Machine-learning estimates (not simulated directly)

ML-DFT (r2SCAN) gives NiPt3Si4 (P4/mmm) a modulus of rigidity of 66 GPa.
ML-r2SCAN+rVV10 gives Ir2Zn3(AsO4)3 (Cm) a modulus of rigidity of 34.2 GPa.
ML-DFT (r2SCAN) predicts that MnRhIrAl (P21/m) has a modulus of rigidity of 104 GPa.
ML-r2SCAN+rVV10 predicts that AgAlSi2P4 (Pc) has a modulus of rigidity of 48.4 GPa.